Surrogate-model predictions

4H-SiC, complex of Sb on the C site and a H atom at an interstitial site
functional: ML-predicted HSE06
binding energy (positive if they attract) (Sb_C(+1) + H_i(-1) → Sb_C–H_i(0)): 0.88 eV